# Output of a DFT surrogate (not simulated directly)

Ba6Sr2HoGa2Tc2 [P3m1]
functional: ML-r2SCAN meta-GGA
energy of the lowest-lying plasmon: 7.8 eV